Estimates, from a fitted model

ML-estimated atomic volume [Å³]:
AgH6C5Br2ClO4 | 13.56
SnHg2S4 | 24.1
NaNi0.38Sn1.62O4 | 12.23
Ag2K2B2H6O3F10 | 12.03
C4Se2BrN2Cl | 20.0
La4NaKO7 | 16.69
NaRb3Se2O8 | 17.35
Cd4As2I2.94Br0.06 | 30.8
BaNd2O10Pb3 [P21/m] | 14.98
W2LiK3O8 | 16.92
Cu12TePd3O21 | 10.86
Zn4MgC4N8Br2 | 16.53
H9Sn3SIBr2 | 19.89
Cl2H12In2NiO17 | 9.97
ScCoSr3O6 | 13.41
AuCsSe5O14 | 15.99